Estimates, from a fitted model

For each compound: ML-estimated bulk modulus B [gigapascals]; ML-estimated volume per atom [Å³]; ML-estimated Debye temperature [K]; ML-estimated heat of formation [eV/atom]
Ir0.89Mn0.11O2 is 291, 10.62, 436, -0.96
Mg6Hf5 is 66, 22.3, 256, -0.01
GeMo6S8 is 85, 18.03, 296, -0.71
SrMgPF is 59, 19.82, 412, -2.27
ReIrSiFe is 297, 12.88, 331, -0.34
SiNi0.72Fe1.28O4 (Fd-3m) is 196, 9.72, 613, -2.18
Pd3S10 is 22.3, 20.9, 218, -0.21
TmAs0.75P0.25O4 is 151, 12.36, 455, -2.89